Machine-learning estimates for possibly hypothetical materials (not calculations).

GaAs₀.₃₁₂₅P₀.₅₆₂₅Sb₀.₁₂₅/Si heterojunction (substrate: Ge(001)) / ML-HSE06 + spin-orbit coupling (remark: this method failed a lab check) / hole barrier from the first layer into the second 0.09 eV
AlAsP (P content 68.75%)/SiSn (Sn content 3.125%) heterojunction (substrate: GaP(001)) / ML-HSE06 + spin-orbit coupling (remark: this method failed a lab check) / hole barrier from the first layer into the second -0.65 eV
Si₀.₃₁₂₅Ge₀.₆₅₆₂₅Sn₀.₀₃₁₂₅/SiGe (Ge content 28.125%) heterojunction (substrate: Si₀.₇₅Ge₀.₂₅(110)) / ML-HSE06 + spin-orbit coupling (remark: this method failed a lab check) / hole barrier from the first layer into the second 0.52 eV
InAlAs (In content 50%)/MgS₀.₄₃₇₅Se₀.₁₈₇₅Te₀.₃₇₅ heterojunction (substrate: GaSb(001)) / ML-HSE06 + spin-orbit coupling (remark: this method failed a lab check) / hole barrier from the first layer into the second 0.94 eV
SiGe (Ge content 87.5%)/In₀.₁₂₅Al₀.₈₁₂₅Ga₀.₀₆₂₅As₀.₄₃₇₅Sb₀.₅₆₂₅ heterojunction (substrate: InAs(001)) / ML-HSE06 + spin-orbit coupling (remark: this method failed a lab check) / hole barrier from the first layer into the second 0.70 eV
In0.25Ga0.75P/In0.75Al0.25As0.375P0.625 on InP(001) / ML-HSE06 + spin-orbit coupling (remark: this method failed a lab check) / hole barrier from the first layer into the second 0.23 eV
CdSSe (Se content 18.75%)/Al₀.₁₂₅Ga₀.₈₇₅As₀.₆₈₇₅Sb₀.₃₁₂₅ heterojunction (substrate: Hg₀.₁₂₅Cd₀.₈₇₅S(001)) / ML-HSE06 + spin-orbit coupling (remark: this method failed a lab check) / hole barrier from the first layer into the second -1.51 eV
In₀.₃₇₅Ga₀.₆₂₅As₀.₄₃₇₅P₀.₅₆₂₅/AlAsP (P content 37.5%) heterojunction (substrate: GaAs(110)) / ML-HSE06 + spin-orbit coupling (remark: this method failed a lab check) / hole barrier from the first layer into the second 0.51 eV
AlGaAs (Al content 87.5%)/In₀.₁₂₅Ga₀.₈₇₅As₀.₆₈₇₅Sb₀.₃₁₂₅ heterojunction (substrate: GaAs(001)) / ML-HSE06 + spin-orbit coupling (remark: this method failed a lab check) / hole barrier from the first layer into the second -1.05 eV
GaAs/Al0.5Ga0.5As0.8125Sb0.1875 on ZnSe(001) / ML-HSE06 + spin-orbit coupling (remark: this method failed a lab check) / hole barrier from the first layer into the second -0.07 eV
In₀.₄₃₇₅Al₀.₃₇₅Ga₀.₁₈₇₅As/Al₀.₇₅Ga₀.₂₅As₀.₆₂₅Sb₀.₃₇₅ heterojunction (substrate: InP(001)) / ML-HSE06 + spin-orbit coupling (remark: this method failed a lab check) / hole barrier from the first layer into the second -0.22 eV
Si0.8125Ge0.15625Sn0.03125/Si0.0625Ge0.9375 on Si(001) / ML-HSE06 + spin-orbit coupling (remark: this method failed a lab check) / hole barrier from the first layer into the second -0.69 eV